Estimated by a model fitted to DFT

- bulk hexagonal BN, substitutional calcium on the boron sublattice next to a Ni_i interstitial: surrogate HSE06 (remark: shallow levels aren't counted) location of ε(+2/+1) above the valence band edge 0.01 eV
- bixbyite Y2O3, nearest-neighbour pair of Zn on the Y sublattice and an extra Mn atom between lattice sites: estimated HSE06 (remark: shallow levels aren't counted) position of the +2/+1 level above the VBM 2.11 eV
- β-Si3N4, 1NN complex of a vacancy left by a missing N atom with Ba occupying one Si site: ML-HSE06 (remark: shallow levels aren't counted) transition level above valence band (-2/-3) 4.69 eV
- α-quartz SiO2, complex of Re in place of one Si atom and Zr at a Si site: estimated HSE06 (remark: shallow levels aren't counted) +2/+1 level relative to the VBM 1.75 eV
- wurtzite ZnO (space group P63mc), complex of an Al atom occupying a Zn site and interstitial Mn: ML-predicted HSE06 (remark: shallow levels aren't counted) ε(+4/+3) − E_V 0.18 eV
- ZB GaAs, complex of an As_Ga substitution and lithium on the gallium site: ML-HSE06 (remark: shallow levels aren't counted) position of the 0/-1 level above the VBM 1.06 eV
- C (space group Fd-3m), Ge_C substitutional defect and the O interstitial side by side: ML-estimated HSE06 (remark: shallow levels aren't counted) E(0/-2) − E_VBM 3.91 eV
- 3C-SiC, one N atom in an interstitial position adjacent to Ga on the Si sublattice: ML-HSE06 (remark: shallow levels aren't counted) ε(+1/0) referenced to the valence band edge 0.57 eV
- zircon (ZrSiO₄), interstitial vanadium complexed with the Zr vacancy: estimated DFT-HSE06 (remark: shallow levels aren't counted) (-2/-3) charge transition level above the VBM 4.77 eV
- wurtzite AlN (space group P63mc), Re on Al's site next to interstitial C: estimated HSE06 (remark: shallow levels aren't counted) energy of the +1/0 transition above the valence band top 2.6 eV
- monoclinic HfO2 (space group P21/c), Nb on Hf's site next to Nb on Hf's site: estimated HSE06 (remark: shallow levels aren't counted) ε(0/-1) above the valence band maximum 4.45 eV
- 2H-WS2 (space group P63/mmc), C on S's site next to C on S's site: ML-predicted HSE06 (remark: shallow levels aren't counted) E(-1/-2) − E_VBM 1.25 eV
- theta-Al2O3, P replacing an O atom paired with a vacancy on the Al site: ML-predicted HSE06 (remark: shallow levels aren't counted) thermodynamic +3/+2 level above the valence band 1.44 eV
- anatase (TiO2), Te_O-Y_Ti pair: ML-estimated HSE06 (remark: shallow levels aren't counted) location of ε(+3/+1) above the valence band edge 1.77 eV
- alpha-quartz GeO2 (space group P3121), substitutional Se on the O site and substitutional Sr on the Ge site on neighbouring sites: ML-HSE06 (remark: shallow levels aren't counted) thermodynamic +1/0 level above the valence band 2.11 eV
- 2H-WSe2, As on the W sublattice in the first coordination shell of Mg occupying one W site: ML-predicted HSE06 (remark: shallow levels aren't counted) (0/-1) level measured from the valence band maximum 0.26 eV
- CuAu-type InGaAs2, Be on Ga's site next to interstitial F, an ordered alloy: ML-estimated HSE06 (remark: shallow levels aren't counted) -1/-2 ionization level above the VBM 0.61 eV
- diamond-cubic Ge (space group Fd-3m), complex of a single Te atom replacing Ge and one P atom in place of a host Ge atom at nearest-neighbour separation: estimated HSE06 (remark: shallow levels aren't counted) ε(+2/+1) above the valence band maximum 0.15 eV
- zinc-blende SiGe (space group F-43m), complex of Ga at a Si site and a Ni_i interstitial, an ordered alloy: ML-predicted HSE06 (remark: shallow levels aren't counted) E(+1/0) − E_VBM 0.06 eV
- InGaZnO4 (space group P2/m), P occupying one In site immediately neighbouring one P atom in place of a host Zn atom, an ordered alloy: surrogate HSE06 (remark: shallow levels aren't counted) +5/+3 thermodynamic level (from VBM) 1.79 eV
- silicon, Pd on Si's site next to interstitial Na: ML-predicted HSE06 (remark: shallow levels aren't counted) energy of the +1/0 transition above the valence band top 0.52 eV
- baddeleyite (ZrO2), nearest-neighbour configuration of the W_Zr substitutional defect and the Cl-on-O substitution: ML-HSE06 (remark: shallow levels aren't counted) location of ε(0/-1) above the valence band edge 4.74 eV
- HfSiO4 (space group I41/amd), complex of the N interstitial and a single Na atom replacing Si at nearest-neighbour separation: ML-HSE06 (remark: shallow levels aren't counted) E(0/-1) − E_VBM 2.36 eV
- fluorite CaF2, Zr_Ca-Cu_i complex: ML-predicted HSE06 (remark: shallow levels aren't counted) transition level above valence band (+2/+1) 6.42 eV
- rock-salt MgO, nearest-neighbor pair of a Co atom at an interstitial site and an As_Mg substitution: ML-estimated HSE06 (remark: shallow levels aren't counted) E(+3/+2) − E_VBM 2.46 eV
- zinc-blende InP, W occupying one In site directly beside Hf at a site normally held by In: ML-predicted HSE06 (remark: shallow levels aren't counted) +4/+3 charge-state transition energy above the VBM 0.04 eV
- rutile SnO2 (space group P42/mnm), Hf in place of one Sn atom next to Li at a Sn site: estimated HSE06 (remark: shallow levels aren't counted) transition level above valence band (+1/0) 0.6 eV
- beta-Ga2O3 (space group C2/m), Cr_i interstitial paired with an O_i interstitial: surrogate HSE06 (remark: shallow levels aren't counted) E(+2/+1) − E_VBM 2.01 eV
- HfZrO4 (space group Pc), nearest-neighbour configuration of a single Ga atom replacing Hf and As occupying one O site, an ordered alloy: ML-estimated HSE06 (remark: shallow levels aren't counted) +6/+4 ionization level above the VBM 1.07 eV
- cubic Sc2O3 (space group Ia-3), As at a site normally held by O paired with substitutional N on the O site at nearest-neighbour distance: estimated HSE06 (remark: shallow levels aren't counted) ε(+7/+6) − E_V 0.05 eV
- zinc-blende GaP (space group F-43m), one Se atom in place of a host P atom directly beside Na at a site normally held by Ga: ML-HSE06 (remark: shallow levels aren't counted) transition level above valence band (0/-1) 0.25 eV
- 2H-MoS2 (space group P63/mmc), complex of carbon in place of one sulfur atom and lanthanum on the molybdenum site: estimated HSE06 (remark: shallow levels aren't counted) transition level for 0/-1 relative to the VBM 0.61 eV